Machine-learning estimates, not calculations

ML-predicted HSE06 gives the nearest-neighbour configuration of an extra H atom between lattice sites and I on the O sublattice in bixbyite In2O3 a E_B (neutral) of -0.24 eV.

surrogate HSE06 gives the C_Si-Cd_Si pair in α-quartz SiO2 a binding energy of the +1 complex of 1.55 eV.

ML-predicted HSE06 gives the Ti_Si-Cr_i pair in 4H-SiC a fixed-charge binding energy for Ti_Si(0) + Cr_i(0) → Ti_Si–Cr_i(0) of 1.13 eV.

ML-predicted HSE06 predicts that barium substituting for gallium paired with zirconium in place of one gallium atom in zinc-blende GaAs has a pair binding energy at total charge +2 of -0.03 eV.

ML-HSE06 gives a complex of substitutional Ge on the Ga sublattice and interstitial Li in wurtzite GaN a E_B (neutral) of -0.47 eV.

surrogate HSE06 predicts that a complex of gold replacing a silicon atom and palladium at a silicon site in silicon has a binding energy when E_F lies at the conduction band's bottom of 1.37 eV.

surrogate HSE06 predicts that a complex of an extra, interstitial Ni atom and a Ni_i interstitial in h-BN (P63/mmc) has a neutral complex dissociation energy of 0.87 eV.

ML-predicted HSE06 predicts that one Ti atom in place of a host Mo atom adjacent to F at an interstitial site in 2H-MoS2 has a binding energy for all-neutral constituents of 0.4 eV.

estimated HSE06 predicts that the nearest-neighbour configuration of the Na interstitial and the Be-on-La substitution in hexagonal La2O3 has a binding energy (positive if they attract) (between neutral defects) of 4.82 eV.

ML-estimated HSE06 predicts that the Nb_Zr-Cu_i pair in monoclinic ZrO2 has a charge-neutral pair binding energy of 0.94 eV.

ML-HSE06 predicts that a nearest-neighbor pair of a F interstitial and Ge substituting for Ga in β-Ga2O3 has an equilibrium binding energy at the conduction band's bottom of 0.49 eV.

ML-predicted HSE06 gives the As_O substitutional defect with a vacancy on the Hf sublattice as its nearest neighbour in monoclinic HfO2 a complex binding energy for total charge +5 of 6.92 eV.

surrogate HSE06 predicts that a single P atom replacing C and the Zn-on-C substitution on neighbouring sites in diamond has a binding energy with pair and constituents neutral of 4.34 eV.

surrogate HSE06 gives Sn on the Al sublattice and C at a site normally held by Al on neighbouring sites in α-Al2O3 an energy gain upon C_Al(-1) + Sn_Al(+1) → C_Al–Sn_Al(0) of 1.34 eV.

ML-predicted HSE06 gives Re occupying one Zn site next to the Sc_In substitutional defect in InGaZnO4 (P2/m) (an ordered alloy) a binding energy of the pair in charge state +2 of 0.09 eV.

ML-estimated HSE06 predicts that a K interstitial beside substitutional Si on the Cd sublattice in zinc-blende CdTe has a binding energy with pair and constituents neutral of 0.29 eV.

ML-predicted HSE06 gives Lu on Al's site next to interstitial vanadium (V, which isn't a vacancy) in zinc-blende AlAs (F-43m) a binding energy (positive if they attract) (Lu_Al(0) + vanadium_i(+1) → Lu_Al–vanadium_i(+1)) of 0.29 eV.

ML-HSE06 gives a nearest-neighbor pair of Pd substituting for Ge and an As atom occupying a Ge site in diamond-cubic Ge (Fd-3m) a neutral complex dissociation energy of 0.96 eV.

ML-HSE06 predicts that Li in place of one Si atom next to interstitial H in β-Si3N4 (P63/m) has an equilibrium binding energy at the conduction band's bottom of -1.09 eV.

ML-HSE06 predicts that Sc at an In site paired with an extra, interstitial Na atom in CuAu-type InGaAs2 (an ordered alloy) has a binding energy (positive if they attract) (Sc_In(0) + Na_i(+1) → Sc_In–Na_i(+1)) of 0.01 eV.

estimated HSE06 gives a single K atom replacing Zr next to the C interstitial in Hf0.5Zr0.5O2 in hafnia's polar orthorhombic form, with Hf and Zr in alternate (001) planes a binding energy (positive if they attract) (Fermi level at the host's own trapped hole's level) of -0.15 eV.

ML-predicted HSE06 predicts that Ge on the Ga site next to Mo replacing a Ga atom in zinc-blende GaP has a binding energy for all-neutral constituents of 0.88 eV.